Estimates, from a fitted model

The room-temperature ML-estimated compression modulus of PrBWSe6 is 45.3 gigapascals.